Machine-learning estimates for known or invented materials (not simulated directly):

Calculations on LaPaS4 in C2/m with ML-r2SCAN+rVV10 shifted to the HSE06 gap yield a direct absorption at 589 nm of 0.0 per μm. With ML-DFT (r2SCAN), we obtain for Mg4Pt2RuHf in R-3m, No. 166 a mean interband ε2 from 800 to 2500 nm of 36.1. With ML-r2SCAN+rVV10 and r2SCAN, we obtain for ordered Mg0.5Cd0.5S in I-42d, No. 122 a largest harvesting figure of 1.74 GPa. Calculations on amorphous Ga4Se9S87 (at.%) with ML-r2SCAN+rVV10 (remark: a learned potential made the glass) yield a mean coordination of 2.1.